# Approximate values from a learned model for known or invented materials (not calculations)

ML-r²SCAN run on Au3Pt2Cu3Sc3Ca2 (Cmc2_1, no. 36) finished: estimated band-gap energy = 0.0 eV
ML-r²SCAN run on Bi2Sr5Te2O6 (P31m, no. 157) finished: estimated band-gap energy = 1.3 eV